Note: every value here is a machine-learned estimate of the named method's result; none was calculated or measured. Some random noise has been added.

For the work of separation (relaxed, with the impurity staying on whichever surface gives the lower energy) of the Zr(0001)/AlF3(11-20) stack with S impurities at 2.9e14 cm⁻² between the layers (remark: not checked against measurements), estimated r2SCAN yields 0.8 J/m2.
Estimated r2SCAN predicts the work of separation (relaxed separated slabs minus the joined interface, per unit area, with the impurity on its preferred side) for an overlayer of In(101) on VSi-terminated V3Si(001) with 12.8 atoms of Cl per square nanometre at the buried interface (remark: not checked against measurements) to be 0.83 J/m2.
In the estimated r2SCAN+rVV10 description of Sr2TiO4(001) coated with Ir(111), with a sheet density of 4.7e14 S atoms per cm² at the boundary (remark: this method failed a lab check: a work of adhesion's change between two substrates), the work of separation after relaxation is 0.60 J/m2.
Estimated r2SCAN+rVV10 predicts the relaxed adhesion energy (work per area to split the interface, minimized over which surface keeps the impurity) for Fe(110) bonded to Zr-terminated ZrB2(0001) with 1.3e15 atoms/cm² of F in between (remark: this method has passed no lab check, and failed one on pairs that react) to be about 0.6 J/m2.
The estimated r2SCAN value of the work of separation after relaxation for the Pd(111)/corundum-type In2O3(11-20) stack with F at an areal density of 3.3 nm^-2 between the layers (remark: not checked against measurements) is 1.2 J/m2.
With estimated r2SCAN, the relaxed separation work for RuAl(110) on NiGe(011) with Si at an areal density of 12.6 nm^-2 between them (remark: not checked against measurements) is about 1.7 J/m2.
For a system consisting of Ag(111)/baddeleyite-type ZrO2(111) with 4.0 atoms/nm² of Si between film and substrate (remark: this method failed a lab check: a work of adhesion's change between two substrates), the estimated r2SCAN+rVV10 relaxed work of separation (cost per unit area of detaching the film, with the impurity on the more favourable face) is 0.83 J/m2.
The estimated r2SCAN+rVV10 prediction for the relaxed film-substrate work of separation of Au(001) in contact with baddeleyite-type HfO2(111) across an interface containing Ti at 1.08 monolayer coverage (remark: this method failed a lab check: a work of adhesion's change between two substrates) is 2.5 J/m2.
Note on a film of Au(111) on NbN(001) with F at 0.19 monolayer coverage at the interface (remark: this method has passed no lab check, and failed one on pairs that react): relaxed separation work (lower of the values for leaving the impurity on the film or on the substrate) with estimated r2SCAN+rVV10 is 0.9 J/m2.
